Surrogate-model predictions

compound  space group  case  theory  remark  result
wurtzite AlN  P63mc  Ga on Al's site next to In on Al's site  ML-predicted HSE06  -  binding energy (positive if they attract) (Ga_Al(0) + In_Al(0) → Ga_Al–In_Al(0)) -0.01 eV
4H-silicon carbide  P6₃mc, hexagonal  migration of the Cr_C–V_C pair, triply positive  ML-predicted r2SCAN  -  migration barrier 5.62 eV
HfO₂ (hafnia)  Pca2₁, orthorhombic  arsenic–titanium complex (As_Hf–Ti_Hf)  ML-predicted HSE06  shallow levels aren't counted  transition level above valence band (+1/-1) 3.39 eV
baddeleyite (zirconium dioxide)  -  sulfur–titanium complex (S_O–Ti_Zr)  ML-estimated HSE06  -  binding energy (positive if they attract) (S_O(0) + Ti_Zr(0) → S_O–Ti_Zr(0)) 0.64 eV
tetragonal STO  I4/mcm, tetragonal  zinc diffusing interstitially, net charge 0  estimated r2SCAN  -  migration barrier 1.13 eV
θ-aluminum oxide  C2/m, monoclinic  tantalum diffusing interstitially, net charge +4  ML-r2SCAN  -  migration barrier 1.84 eV
anatase titanium dioxide  I4₁/amd, tetragonal  gallium–rhenium complex (Ga_Ti–Re_Ti)  ML-HSE06  shallow levels aren't counted  transition level above valence band (+1/0) 3.19 eV
Si (silicon)  -  rhenium–copper complex (Re_Si–Cuᵢ)  ML-estimated HSE06  -  binding energy (positive if they attract) (Re_Si(0) + Cu_i(0) → Re_Si–Cu_i(0)) 0.96 eV
A-type lanthana  -  beryllium–zirconium complex (Be_La–Zr_La)  ML-HSE06  -  binding energy (positive if they attract) (Be_La(+1) + Zr_La(+1) → Be_La–Zr_La(+2)) 0.46 eV
zinc blende boron arsenide  F-43m, cubic  hafnium diffusing interstitially, net charge 0  surrogate HSE06  -  migration barrier 2.53 eV
rutile tin dioxide  -  arsenic–titanium complex (As_Sn–Ti_Sn)  ML-HSE06  shallow levels aren't counted  transition level above valence band (+1/-1) 2.77 eV
ceria (cerium dioxide)  Fm-3m, cubic  vacancy–carbon complex (V_O–Cᵢ)  estimated HSE06  shallow levels aren't counted  transition level above valence band (+2/0) 2.63 eV
InGaZnO₄ (IGZO)  P2/m, monoclinic  calcium–fluorine complex (Ca_In–Fᵢ), long-range-ordered alloy  ML-predicted HSE06  shallow levels aren't counted  transition level above valence band (-1/-2) 1.45 eV
HfSiO₄ (hafnium silicate)  I4₁/amd, tetragonal  rhenium–beryllium complex (Re_Hf–Beᵢ)  ML-estimated HSE06  -  binding energy (positive if they attract) (Fermi level at mid-gap) 0.27 eV
hexagonal boron nitride  -  zirconium–beryllium complex (Zr_B–Beᵢ)  ML-estimated HSE06  -  binding energy (positive if they attract) (Fermi level at the valence band's top) -0.73 eV
HfZrO4  Pc  Cu on Zr's site next to La on Zr's site, an ordered alloy  ML-estimated HSE06  -  binding energy (positive if they attract) (Fermi level at mid-gap) 0.1 eV
beta-Ga2O3  C2/m  Al on Ga's site next to Sb on Ga's site  ML-estimated HSE06  -  binding energy (positive if they attract) (Al_Ga(0) + Sb_Ga(0) → Al_Ga–Sb_Ga(0)) 0.04 eV
2H-molybdenum disulphide  P6₃/mmc, hexagonal  tantalum–tantalum complex (Ta_Mo–Ta_Mo)  ML-estimated HSE06  shallow levels aren't counted  transition level below conduction band (-1/-2) 1.08 eV
sinoite (disilicon dinitride oxide)  -  zirconium–vacancy complex (Zr_Si–V_N)  ML-predicted HSE06  -  binding energy (positive if they attract) (Fermi level at mid-gap) 1.42 eV
zinc blende ZnS  F-43m, cubic  lutetium diffusing interstitially, singly positive  ML-r2SCAN  -  migration barrier 1.07 eV
beta-Si3N4  P63/m  S on N's site next to a vacancy of Si  ML-predicted HSE06  shallow levels aren't counted  transition level above valence band (-1/-2) 2.87 eV
2H-tungsten diselenide  -  carbon–chlorine complex (C_Se–Cl_Se)  ML-predicted HSE06  -  binding energy (positive if they attract) (C_Se(-1) + Cl_Se(+1) → C_Se–Cl_Se(0)) 0.63 eV
AlAs  F-43m  He migration by the interstitial mechanism, zinc-blende, charge 0  surrogate r2SCAN  -  migration barrier 0.99 eV
zinc-blende GaAs  F-43m  vacancy of Ga next to interstitial Fe  estimated HSE06  shallow levels aren't counted  transition level above valence band (-1/-2) 0.6 eV